Approximate values: calculated results with some random noise added.

For the interfacial work of separation for Pm-3m RuAl(110) on Fddd SrN6(011) (remark: this method failed a lab check: work of separation), the approximate r²SCAN+rVV10 value is 1.6 J m⁻².
For the valence band offset of Al₀.₆₈₇₅Ga₀.₃₁₂₅N with respect to Al₀.₀₆₂₅Ga₀.₉₃₇₅N for the interface of AlₓGa₁₋ₓN (x = 0.6875) with AlₓGa₁₋ₓN (x = 0.0625) grown on GaN(0001) (remark: this method failed a lab check: barrier for holes), the approximate HSE06+SOC value is -0.4 eV.
We consider the oxygen-vacancy pair (O_S–V_S) in 2H-MoS₂, for which the approximate r2SCAN lowest energy found at a separation of 4.44 Å relative to the nearest-neighbor pair (charge state 0) is 0.2 eV.
What does approximate HSE06 (Ansatz, unrelaxed, k points: 2) give for the ΔE_seg (bulk reference) of B substituting for Si on the film side of the interface between Si and amorphous Ti₀.₅₀Si₀.₅₀ (sample 1, site 8, coordinated by 7 Ti and 1 Si)? -1.64 eV.
For a vertical Bi₂Te₂Se/SnS heterostructure of monolayers, we find the approximate r²SCAN+rVV10 with HSE06 band edges conduction band offset of Bi₂Te₂Se with respect to SnS to be -1.64 eV.
The approximate r2SCAN functional places the free energy change per solute atom on segregation from the bulk to grain boundaries for Al in Ti at 800 K at about -0.06 eV.
The value we adopt for the approximate r²SCAN with HSE06 band edges hole barrier height of a film of Eu on GaAs (100) (remark: this method failed a lab check: a barrier's change between two contacts on one III–V crystal; this method failed a lab check: a barrier's change between two nitrides or other such compounds on Si or Ge) is about 1.16 eV.
If you need the transition level ε(1+/1-) measured from the VBM for Hf on Ge's site next to interstitial H in α-quartz GeO2 (P3121) (remark: the host may rearrange around Hf_Ge–H_i(-1)), approximate PBE0 gives 5.10 eV.
In this work, the valence band offset of AgAuF₄ with respect to YF₃ for I4/mcm AgAuF4(112) on Pnma YF3(101) at the approximate r²SCAN+rVV10 with HSE06 band edges level is 2.50 eV.
Next is the interface of In₀.₁₂₅Ga₀.₈₇₅P₀.₉₃₇₅Sb₀.₀₆₂₅ with Ge grown on GaAs(110), where approximate HSE06+SOC puts the valence band offset of In₀.₁₂₅Ga₀.₈₇₅P₀.₉₃₇₅Sb₀.₀₆₂₅ with respect to Ge at -0.7 eV.
The predicted change in electron Schottky barrier height for substitutional Al on Si site 2 (1 Ti, 2 Ge and 2 Si neighbors) in plane 2 of the amorphous Ti₀.₅₀(Si,Ge)0.50/Si₀.₅Ge₀.₅ interface (sample 2), using approximate HSE06+SOC, is about 0.07 eV.
The approximate r²SCAN with HSE06 band edges value of the electron barrier height for a film of ZrSi₂ on Si (100), with segregated Be (remark: this method failed its lab check) is about 0.17 eV.
The approximate HSE06 result for the Eb (neutral pair from neutral constituents, positive if bound) of the magnesium-tin pair (Mg_Hf–Sn_Hf) in baddeleyite-type HfO₂ is 0.14 eV.
For a system consisting of the lanthanum-lanthanum pair (La_Hf–La_Hf) in ferroelectric orthorhombic HfO₂, the approximate HSE06 Eb (Fermi level in the middle of the gap, positive if bound) is about -0.1 eV.
The approximate HSE06 result for the metastable transition level ε(2+/1+) measured down from the CBM of the calcium-phosphorus pair (Ca_Ga–P_N) in wurtzite GaN (No. 186) (remark: Ca_Ga–P_N can rearrange into a lower defect) is about 2.66 eV.
With the approximate r2SCAN functional, the migration energy (Em) for three-dimensional transport for platinum hopping between interstitial positions in rhombohedral LaAlO₃ (q=+2) works out to about 3.60 eV.
Note that the approximate HSE06 migration energy (Em) for three-dimensional transport for diffusion of titanium-site zirconium via titanium vacancies in anatase TiO₂ (q=-4) (remark: The r2SCAN search in 96 sites also met a path whose top is at only about 2.0 eV) is about 2.3 eV.
When a crystalline HfC/Al₂O₃ gate stack, with 2 interfacial O atoms per nm² (remark: a learned potential made the glass) is treated with approximate r2SCAN, the work of separation with slabs frozen at the interface geometry is about 3.25 J m⁻².
